Properties predicted by machine learning for real and hypothetical materials (not first-principles results).

Na (110) on top of HfSi2 (101) (C49 structure)
functional: ML-r²SCAN+rVV10
remark: this method failed a lab check
interface separation energy: 1.3 J m⁻²

CuAu (101) on top of TiAl-terminated Ti3AlN (001) (antiperovskite structure)
functional: ML-r²SCAN+rVV10
remark: this method failed a lab check
interface separation energy: 3.2 J m⁻²

Sn(100) on BeAl2O4(101) (olivine structure)
functional: ML-r²SCAN+rVV10
remark: this method failed a lab check
interface separation energy: 0.6 J m⁻²

AgMg(110) on MgAl2O4(001) (spinel structure)
functional: ML-r²SCAN+rVV10
remark: this method failed a lab check
interface separation energy: 0.6 J m⁻²

Nb (110) on top of TaN-terminated TaN (0001) (ε-TaN structure)
functional: ML-r²SCAN+rVV10
remark: this method failed a lab check
interface separation energy: 4.5 J m⁻²

In(101) on Nb-ended NbB2(0001) (aluminium diboride structure)
functional: ML-r²SCAN+rVV10
remark: this method failed a lab check
interface separation energy: 3.2 J m⁻²

Tl(0001) on Ti2N(101) (anti-rutile structure)
functional: ML-r²SCAN+rVV10
remark: this method failed a lab check
interface separation energy: 1.8 J m⁻²

Bi(0001) on B-ended TaB2(0001) (aluminium diboride structure)
functional: ML-r²SCAN+rVV10
remark: this method failed a lab check
interface separation energy: 0.8 J m⁻²

Ir(111) on IrSi(011) (MnP structure)
functional: ML-r²SCAN+rVV10
remark: this method failed a lab check
interface separation energy: 3.9 J m⁻²

Pt3Sn (111) on top of IrSi (011) (MnP structure)
functional: ML-r²SCAN+rVV10
remark: this method failed a lab check
interface separation energy: 3.1 J m⁻²

Ir(111) on NbC(110) (rock salt structure)
functional: ML-r²SCAN+rVV10
remark: this method failed a lab check
interface separation energy: 4.9 J m⁻²

Cu (111) on top of MoSi2 (110) (molybdenum disilicide structure)
functional: ML-r²SCAN+rVV10
remark: this method failed a lab check
interface separation energy: 3.3 J m⁻²

Pb(111) on LiAlO2(100) (γ-LiAlO2 structure)
functional: ML-r²SCAN+rVV10
remark: this method failed a lab check
interface separation energy: 0.3 J m⁻²

Pd (001) on top of Ti-terminated Ti2AlN (0001) (211 MAX structure)
functional: ML-r²SCAN+rVV10
remark: this method failed a lab check
interface separation energy: 5.9 J m⁻²

Pt (001) on top of SrVO3 (110) (cubic perovskite structure)
functional: ML-r²SCAN+rVV10
remark: this method failed a lab check
interface separation energy: 1.4 J m⁻²

Cd (0001) on top of LiNbO3 (11−20) (lithium niobate structure)
functional: ML-r²SCAN+rVV10
remark: this method failed a lab check
interface separation energy: 0.4 J m⁻²